Estimated by a model fitted to DFT

ML-r2SCAN+rVV10 gives cubic CoGa(110) on tetragonal Si3Ge(112) [diamond structure (110)] (remark: this method failed a lab check: work of separation) a work of separation of 2.5 J/m².
ML-r2SCAN+rVV10 gives cubic TbMg(100) on orthorhombic ZrSi(111) a work of separation of 2.4 J/m².